Estimates for ideal, clean interfaces

Formula & Method & Remark & Work per unit area to separate the interface into two free surfaces [J m⁻²] \\
\hline
cubic gold(111) on an orthorhombic RuGa2(010) substrate & ML-r2SCAN+rVV10 & this method failed a lab check: work of separation & 2.69 \\
cubic cobalt disilicide (110) on a cubic MgSe2(110) substrate & ML-r2SCAN+rVV10 & this method failed a lab check: work of separation & 1.5 \\